In place of calculations or measurements, all entries below give a machine-learned model's estimate of what the named method would yield. Some random noise has been added.

Evaluating the dopant segregation energy (positive if the dopant prefers the semiconductor interior to every interface site) for Sn on the Si sublattice at the interface that SiGe(110) forms with Tm (hcp) (remark: an idealized interface) with ML-estimated r²SCAN gives -0.4 eV.
ML-estimated r²SCAN predicts the segregation energy (energy change on moving the dopant from inside the semiconductor to its most stable interface site) for interstitial N where SrSi meets Ge(100) (remark: an idealized interface) to be about -3.0 eV.
If you need the binding energy E_b (energy released on pairing) for neutral defects for the Au_i-Pd_i complex in zinc-blende SiGe (chemically ordered alloy), ML-estimated HSE06 gives about 0.9 eV.
Method: ML-estimated HSE06; property: binding energy for neutral pair from neutral constituents (positive = bound); structure: Hf replacing Ga adjacent to an interstitial Al atom in GaN (gallium(III) nitride); value: about 0.1 eV.
For Au(001) on Y2SiO5(-111) with 7.9 atoms of N per square nanometre between them (remark: this method failed a lab check: a work of adhesion's change between two substrates), the interfacial work of separation expected from ML-estimated r2SCAN+rVV10 is 0.4 J/m².
The ML-estimated HSE06 result for the binding energy E$_b$ for neutral pair from neutral constituents (> 0 is attractive) of the platinum–beryllium complex (Pt$_{i}$–Be$_{Ge}$) in diamond-cubic germanium is about 1.1 eV.
